Throughout this document, values are a machine-learned model's estimates of what the named functional would produce, not calculations or measurements. Some random noise has been added.

When a single Ni interstitial immediately neighbouring one vanadium atom in an interstitial position in Al2O3 (C2/m) (remark: all defects neutral) is treated with surrogate HSE06, the pair binding energy is 0.69 eV.
System: the interface between Mo(110) and Fe2P-type Pd2Si(10-11) containing Mg at 2/3 monolayer coverage (remark: not checked against measurements); functional: surrogate r2SCAN; relaxed interfacial work of separation: about 2.31 J/m2.
The surrogate HSE06 data give the pair binding energy for N at a site normally held by Ge and an interstitial O atom side by side in Ge (remark: all defects neutral) as 1.1 eV.
Our surrogate HSE06 estimate of the defect-pair binding energy (all species neutral, positive for attraction) for a single Sc interstitial and the Al-on-Ge substitution on neighbouring sites in SiGe, ordered as zinc blende (the real alloy is random) is 2.00 eV.
The surrogate r2SCAN prediction for the segregation energy (negative when the best interface site is more stable than a site inside the semiconductor) of an interstitial Hf atom at the boundary between Si(111) and a film of Ir (remark: an idealized interface) is -3.02 eV.
Applied to the Sn_Si substitutional defect next to one Na atom in place of a host Si atom in silicon, surrogate HSE06 gives the defect-pair binding energy (all species neutral, positive for attraction) as 0.8 eV.
For a system consisting of FeB-type TiSi(001) coated with K(110), with 8.5 atoms/nm² of S at the boundary (remark: this method has passed no lab check, and failed one on pairs that react), the surrogate r2SCAN+rVV10 interfacial work of separation is 1.08 J/m².
Checked the surrogate r2SCAN interfacial segregation energy (energy at the preferred interface site, taking the semiconductor interior as zero) for an interstitial Ni atom at the interface that Si(110) forms with TiAl2 (remark: an idealized interface) and got -1.3 eV.
This section concerns an extra Mn atom between lattice sites adjacent to interstitial H in SiGe (remark: all defects neutral), whose binding energy in surrogate HSE06 is 1.69 eV.
In this work, the pair binding energy for a vacant C site paired with Ni at a site normally held by Si at nearest-neighbour distance in SiC (P63mc) (remark: all defects neutral) at the surrogate HSE06 level is 4.0 eV.
For a single Zr interstitial attached to a vacancy whose nearest neighbours include two Bi in Si, the surrogate HSE06 interstitial trapping energy (energy before capture minus energy after, neutral charge states throughout) is about 2.0 eV.
The value we adopt for the surrogate HSE06 capture energy (drop in energy on adding one neutral interstitial to the neutral cluster) of Fe at an interstitial site added to a cluster of two Bi substituted next to a vacancy in silicon is 2.0 eV.
The surrogate r2SCAN+rVV10 number for the relaxed work of separation (cost per unit area of detaching the film, with the impurity on the more favourable face) of the Ag(111)/baddeleyite-type HfO2(111) boundary decorated with S at 0.57 monolayer coverage (remark: this method failed a lab check: a work of adhesion's change between two substrates) is 0.6 J/m2.
Here the solute segregation energy (energy with the dopant at its preferred interface site less that with it in the semiconductor) for Sn on the Si sublattice at an interface site in the Cr3Si (A15)/Si(110) stack (remark: an idealized interface) is given by surrogate r2SCAN as -0.12 eV.
